Machine-learning estimates, not calculations

At the estimated HSE06 hybrid DFT level, a pair made of Li at the Al position and Sr at the Al position (LiAl–SrAl) in α-Al2O3 (R-3c, No. 167) shows an association energy for neutral defects (energy cost of separating the pair) of 1.97 eV. At the surrogate HSE06 hybrid DFT level, a pair made of Ag at the Ga position and a Ga-on-O antisite (AgGa–GaO) in InGaZnO4 (P2/m, No. 10) (an ordered alloy) shows an association energy for EF at the CBM (energy cost of separating the pair) of 0.68 eV. According to ML-HSE06 hybrid DFT, a pair made of C at the In position and an O monovacancy (CIn–VO) in bixbyite In2O3 (Ia-3, No. 206) has an association energy for C_{In}⁺ + V_{O}⁺ + e⁻ → (C_{In}–V_{O})⁺ (energy cost of separating the pair) of 1.24 eV. According to estimated HSE06 hybrid DFT, Be on Si's site next to Cd on Si's site in α-quartz SiO2 (P3221) has an association energy for EF at the CBM (energy cost of separating the pair) of -2.48 eV. At the surrogate HSE06 hybrid DFT level, a pair made of a F interstitial defect and a vanadium interstitial defect in MgO shows an association energy for F_{i}⁻ + vanadium_{i}⁰ → (F_{i}–vanadium_{i})⁻ (energy cost of separating the pair) of 0.41 eV. According to surrogate HSE06 hybrid DFT, a pair made of Mg at the B position and Ti at the B position (MgB–TiB) in h-BN has an association energy for Mg_{B}⁻ + Ti_{B}⁰ → (Mg_{B}–Ti_{B})⁻ (energy cost of separating the pair) of 0.66 eV. At the ML-estimated HSE06 hybrid DFT level, a pair made of an O monovacancy and a Zr interstitial (V_{O}–Zr_{i}) in ZrSiO4 (I41/amd, No. 141) shows an association energy for neutral defects (energy cost of separating the pair) of 2.92 eV. According to ML-predicted HSE06 hybrid DFT, B on Ga's site next to Ga on Sb's site in zinc-blende GaSb (F-43m) has an association energy for B_{Ga}⁰ + Ga_{Sb}⁰ → (B_{Ga}–Ga_{Sb})⁰ (energy cost of separating the pair) of 0.16 eV. At the ML-estimated HSE06 hybrid DFT level, a hafnium–silicon divacancy (VHf–VSi) in HfSiO4 (I41/amd, No. 141) shows an association energy for V_{Hf}⁰ + V_{Si}⁰ → (V_{Hf}–V_{Si})⁰ (energy cost of separating the pair) of 1.87 eV. At the ML-estimated HSE06 hybrid DFT level, H on Si's site next to Mg on Si's site in 4H-SiC (P63mc) shows an association energy for H_{Si}⁻ + Mg_{Si}⁺ → (H_{Si}–Mg_{Si})⁰ (energy cost of separating the pair) of 1.58 eV. According to ML-estimated HSE06 hybrid DFT, a pair made of a substitutional Pt dopant and a Si interstitial (Pt_{Si}–Si_{i}) in Si has an association energy for Pt_{Si}⁻ + Si_{i}⁰ → (Pt_{Si}–Si_{i})⁻ (energy cost of separating the pair) of 2.42 eV. According to ML-predicted HSE06 hybrid DFT, La on Sc's site next to W on Sc's site in cubic Sc2O3 (Ia-3) has an association energy for La_{Sc}⁰ + W_{Sc}³⁻ → (La_{Sc}–W_{Sc})³⁻ (energy cost of separating the pair) of 0.47 eV. According to estimated HSE06 hybrid DFT, a pair made of Sn at the Hf position and a Fe interstitial defect (Sn_{Hf}–Fe_{i}) in monoclinic HfO2 has an association energy for Sn_{Hf}⁰ + Fe_{i}²⁺ → (Sn_{Hf}–Fe_{i})²⁺ (energy cost of separating the pair) of 0.23 eV. At the surrogate HSE06 hybrid DFT level, a pair made of Ca at the Al position and Ga at the N position (CaAl–GaN) in AlN shows an association energy for Ca_{Al}⁰ + Ga_{N}⁴⁺ → (Ca_{Al}–Ga_{N})⁴⁺ (energy cost of separating the pair) of 2.94 eV. At the estimated HSE06 hybrid DFT level, a pair made of N at the O position and Te at the O position (NO–TeO) in rutile (TiO2) shows an association energy for N_{O}⁵⁺ + Te_{O}²⁺ → (N_{O}–Te_{O})⁷⁺ (energy cost of separating the pair) of 0.57 eV. According to estimated HSE06 hybrid DFT, a pair made of Hf at the Zr position and Se at the O position (HfZr–SeO) in m-ZrO2 has an association energy for Hf_{Zr}⁰ + Se_{O}⁴⁺ → (Hf_{Zr}–Se_{O})⁴⁺ (energy cost of separating the pair) of 0.05 eV.